Machine-learning estimates, not calculations

| Compound | Space group | System | Method | Remark | Result |
|---|---|---|---|---|---|
| wurtzite BeO | P63mc | N_O-C_i complex | surrogate HSE06 | - | binding energy for N_O(0) + C_i(+3) → N_O–C_i(+3) 4.16 eV |
| beta-Si3N4 | - | Hf on Si's site next to In on Si's site | ML-predicted HSE06 | shallow levels aren't counted | ε(0/-1) referenced to the valence band edge 0.6 eV |
| hafnon, HfSiO4 | - | O on the Si sublattice adjacent to substitutional Al on the Si site | ML-estimated HSE06 | - | binding energy of the pair in charge state -2 0.03 eV |
| 4H-SiC | - | defect pair of a substitutional vanadium impurity at the Si site and the Cu interstitial | ML-estimated hybrid DFT (HSE06) | - | Eb for vanadium_Si^0 + Cu_i^+ ⇌ (vanadium_Si–Cu_i)^+ (positive = bound) 0.72 eV |
| ZnS | - | Li on Zn moving with a neighbouring V_Zn, q = -3, zinc-blende | estimated r2SCAN | - | long-range migration barrier 1.17 eV |
| zinc-blende GaAs | - | B on Ga's site next to interstitial Cr | estimated HSE06 | - | fixed-charge binding energy for B_Ga(0) + Cr_i(+1) → B_Ga–Cr_i(+1) 0.17 eV |
| polar orthorhombic HfO2 | - | H at an interstitial site next to the Ag-on-Hf substitution | ML-predicted HSE06 | - | neutral complex dissociation energy 5.37 eV |
| InGaZnO4 | P2/m | Sr on In's site next to W on In's site, an ordered alloy | surrogate HSE06 | - | binding energy (positive if they attract) (Sr_In(-1) + W_In(+3) → Sr_In–W_In(+2)) 1.21 eV |
| α-quartz SiO2 | - | C_i-Li_i complex | surrogate HSE06 | - | complex binding energy for total charge +3 -1.73 eV |
| silicon | - | one As atom in place of a host Si atom next to the Ag-on-Si substitution | ML-estimated HSE06 | - | pair binding energy at total charge -1 1.35 eV |
| theta-Al2O3 | - | Be on Al's site next to Mg on Al's site | surrogate HSE06 | shallow levels aren't counted | E_C − ε(0/-1) 5.56 eV |
| monoclinic Ga2O3 | - | single Cu interstitial paired with one In atom in place of a host Ga atom at nearest-neighbour distance | ML-estimated HSE06 | - | fixed-charge binding energy (q = +1) 0.04 eV |
| cubic Y2O3 | Ia-3 | Ti_Y substitutional defect and an extra Cu atom between lattice sites side by side | ML-predicted HSE06 | - | pair binding energy at total charge +2 0.34 eV |
| wurtzite AlN | P63mc | first-neighbour pair formed by the Ag_Al substitutional defect and the Al vacancy | ML-HSE06 | shallow levels aren't counted | (-3/-4) level measured from the valence band maximum 3.19 eV |
| 2H-WS2 | P63/mmc | Ag on W's site next to Be on W's site | estimated HSE06 | shallow levels aren't counted | -2/-3 level, VBM-referenced 1.19 eV |
| periclase (MgO) | - | Hf on Mg's site next to Sc on Mg's site | surrogate HSE06 | - | binding energy (positive if they attract) (Hf_Mg(0) + Sc_Mg(+1) → Hf_Mg–Sc_Mg(+1)) 0.37 eV |